Calculated results with some random noise added

approximate HSE06 run on diamond cubic Si (Fd-3m), Pt on Si's site next to S on Si's site finished: ε(+/0) − Ev = 0.63 eV
approximate HSE06 run on wurtzite GaN (P6₃mc), C–C complex (C(N)–C(Ga)) (remark: the host may rearrange around C_Ga–C_N(+4); C_Ga–C_N(+4) may not be converged; the host may rearrange around C_Ga–C_N(+3)) finished: ε(4+/3+) − Ev = 1.04 eV
approximate HSE06 run on 3C-SiC (F-43m), Al on Si's site next to B on Si's site finished: acceptor ionization energy (0/-) = -0.09 eV
approximate HSE06 run on cubic Sc₂O₃ (Ia3̄), Si–Si complex (Si(Sc)–Si(Sc)) finished: ε(0/2-) − Ev = 5.29 eV
approximate HSE06 run on beta-Ga₂O₃, S atom occupying an O lattice site (remark: S_O(+4) may not be converged; the host may rearrange around S_O(+4)) finished: ε(4+/2+) − Ev = 1.72 eV
approximate HSE06 run on ZrSiO₄ (I4₁/amd), P–P complex (P(Si)–P(Si)) (remark: some electrons of P_Si–P_Si(-4) may be the host's own; P_Si–P_Si(-4) may not be converged) finished: ε(2-/4-) − Ev = 6.45 eV
approximate HSE06 run on quartz (SiO₂) (P3₂21), P–Hf complex (P(Si)–Hf(Si)) (remark: Hf_Si–P_Si(-1) has rearranged away from the named sites; the host may rearrange around Hf_Si–P_Si(-1)) finished: ε(+/-) − Ev = 4.72 eV
approximate HSE06 run on hafnon (HfSiO₄), H–F complex (Hᵢ–F(O)) finished: ε(2+/0) − Ev = 3.78 eV
approximate HSE06 run on wurtzite AlN, Ge–Ge complex (Ge(Al)–Ge(Al)) finished: ε(2+/0) − Ev = 4.01 eV
approximate HSE06 run on InGaZnO₄ (P2/m), W–Li complex (W(In)–Li(Zn)), alloy in an ordered configuration finished: ε(+/0) − Ev = 3.26 eV
approximate HSE06 run on corundum (Al₂O₃), O–Si complex (Oᵢ–Si(Al)) finished: ε(+/-) − Ev = 4.12 eV
approximate HSE06 run on c-BN, H–C complex (Hᵢ–C(N)) finished: ε(0/2-) − Ev = 5.18 eV